{"formula": "LiIrZn2", "sg": "Im-3", "case": "(301) surface", "xc": "ML-DFT-LDA", "γ_surf [J/m²]": 1.49}
{"formula": "film of W(110) on GeO₂(0001) (quartz structure)", "xc": "ML-r2SCAN+rVV10 with HSE06 band edges", "φBn [eV]": 0.83}
{"formula": "film of AgMg(110) on AlPO₄(101̄2) (berlinite type)", "xc": "ML-r2SCAN+rVV10 with HSE06 band edges", "φBn [eV]": 2.16}
{"formula": "Sr₃Ga₃TaGe₂O₁₄", "sg": "P321", "xc": "ML-r2SCANh", "electronic contribution to the dielectric constant": 3.26}
{"formula": "CsKHfSe₃(1 1 0) slab", "sg": "C2/c", "xc": "ML-r2SCAN+rVV10", "ionisation energy [eV]": 4.18}
{"formula": "Sb₉Te₁₉Se₇₂ glass", "xc": "ML-r2SCAN+D3", "remark": "a learned potential made the glass", "ΔEf [eV per atom]": 0.03}
{"formula": "Li₂Cr₂TiS₆", "sg": "C2/m", "case": "Cr_{Li} defect", "xc": "ML-HSE", "remark": "further charges may be stable", "trap level Et − Ev (0/+1) [eV]": 1.53}
{"formula": "(ZnO)₀.₆₁₁(Ga₂O₃)₀.₂₆₄(In₂O₃)₀.₁₂₅ glass", "xc": "ML-r2SCAN+rVV10", "remark": "a learned potential made the glass", "material density [g cm⁻³]": 5.68}
{"formula": "(SiO₂)₀.₆₆₃(Al₂O₃)₀.₁₂₄(CaO)₀.₂₁₃ glass", "xc": "ML-r2SCAN+rVV10", "remark": "a learned potential made the glass", "material density [g cm⁻³]": 2.57}
{"formula": "Zn3Ni15Sb2", "sg": "P2/m", "case": "(101) surface", "xc": "ML-r²SCAN", "γ_surf [J/m²]": 1.70}
{"formula": "UNiC₂", "sg": "P4/nmm", "xc": "ML-r²SCAN", "K0 [GPa]": 210}
{"formula": "film of CoAl(110) on ZnTiO₃(0001) (ilmenite type)", "xc": "ML-r2SCAN+rVV10", "remark": "this method failed a lab check", "ideal work of separation [J/m²]": 1.19}